Throughout this document, values are a machine-learned model's estimates of what the named functional would produce, not calculations or measurements. Some random noise has been added.

For a vacancy whose nearest neighbours include three Ga in germanium after capturing an extra C atom between lattice sites, the interstitial binding energy (relative to the existing neutral cluster and a distant neutral interstitial, positive if bound) expected from estimated HSE06 is about 5.5 eV.
The estimated HSE06 number for the defect-pair binding energy of substitutional N on the Ge site in the first coordination shell of a vacancy left by a missing Si atom in SiGe (F-43m) (remark: all defects neutral) is 2.6 eV.
The association energy (energy released on pairing, with all species neutral) for SiGe (F-43m) containing O substituting for Ge and the Sr-on-Ge substitution as nearest neighbours, according to estimated HSE06, is 3.3 eV.
Note on the Pt-on-Si substitution paired with one Sr atom in place of a host Si atom at nearest-neighbour distance in SiGe, ordered as zinc blende (the real alloy is random): defect binding energy (pair and separate parts all uncharged, positive means bound) with estimated HSE06 is about 0.96 eV.
Evaluating the attachment energy (one extra neutral interstitial joining a neutral cluster, positive if bound) for a complex of one vacancy and three B on adjoining lattice sites in silicon after capturing a single O interstitial with estimated HSE06 gives 2.4 eV.
Note that the estimated HSE06 pair binding energy for the nearest-neighbour pair of a substitutional Sb atom and the Zr interstitial in germanium (remark: all defects neutral) is 0.5 eV.
For a system consisting of the vacancy-centred S2BV cluster in germanium, the estimated HSE06 total association energy (energy released when the vacancy and all dopants come together, all species neutral) is about 4.28 eV.
Evaluating the sequential binding energy (energy with which the preformed neutral cluster holds one further neutral interstitial) for an interstitial Pd atom attached to the Ga2V complex in Ge with estimated HSE06 gives about 3.3 eV.
Using estimated HSE06, we find that the pair dissociation energy (energy needed to split the neutral pair into isolated neutral defects) for silicon containing the Sc-on-Si substitution and a single Br atom replacing Si as nearest neighbours is about 2.41 eV.
Applied to one Zn atom in an interstitial position held at a single Zn4V defect in silicon (remark: all defects neutral), estimated HSE06 gives the incremental interstitial binding energy as about 2.8 eV.
Estimated HSE06 predicts the binding energy (energy released when two neutral defects form a neutral pair) for substitutional Zn on the Si site as a nearest neighbour of Sb on the Si sublattice in silicon to be 1.65 eV.
For substitutional La on the Ge site next to substitutional Bi on the Ge site in SiGe (F-43m) (remark: all defects neutral), the estimated HSE06 pairwise binding energy is 1.1 eV.
Within the estimated HSE06 approximation, the binding energy (energy released when two neutral defects form a neutral pair) for the Pd_i defect next to Be on a host lattice site in germanium takes the value 1.2 eV.
Q: What is the estimated HSE06 interstitial-to-cluster binding energy for a single Hf interstitial trapped by the vacancy-dopant cluster SV in silicon (remark: all defects neutral)? A: about 3.5 eV.
At the estimated HSE06 level, the capture energy (drop in energy on adding one neutral interstitial to the neutral cluster) for a single Zn4V defect in silicon after capturing an interstitial Ta atom is about 1.7 eV.
With estimated HSE06, the pair binding energy (neutral charge states, negative if unbound) for the first-neighbour pair formed by Cu at an interstitial site and Zr occupying one Ge site in Ge is 2.4 eV.
Estimated defect-pair binding energy (all species neutral, positive for attraction) for the Be-on-Ge substitution in the first coordination shell of interstitial vanadium in SiGe (F-43m) (estimated HSE06): 2.1 eV.
With the estimated HSE06 functional, the binding energy (energy released when two neutral defects form a neutral pair) for a defect pair in SiGe with one F atom in place of a host Si atom next to Mg substituting for Si works out to about 1.8 eV.
